ML-r2SCAN+rVV10, quasi-harmonic to first order predicts that Mg2Al4SnGeN8 in I-4 has a mean linear thermal expansion coefficient at 300 K from r2SCAN of 3.5 10⁻⁶/K.
ML-r²SCAN predicts that Y on diamond(111) has an interfacial energy per unit area (γ_int) of 1.81 J/m².